1. MoTc2Ge (P63mc), neutral Ge vacancy, Ge-rich: ML-r2SCAN energy of formation 1.9 eV
2. Al$_4$Ni$_2$N$_9$ (P$\bar{3}$c1), Al and Ni on each other's sites, charge: 0: ML-r2SCAN site-exchange energy for two neighboring atoms 0.1 eV